Machine-learning estimates, not calculations

| crystal | theory | work of separation [J/m²] |
|---|---|---|
| orthorhombic RuB₂(001)/cubic ScSe(100) interface | ML-predicted r2SCAN+rVV10 | 2.64 |
| cubic Pb(110)/hexagonal Nb₃S₄(101̄0) interface | ML-predicted r2SCAN+rVV10 | 1.37 |